Approximate values from a learned model for known or invented materials (not first-principles results).

We ran ML-DFT-r2SCAN on Ga13Sc16 (I-43m) and found that its interband ε2 averaged over 800–2500 nm is 42.2.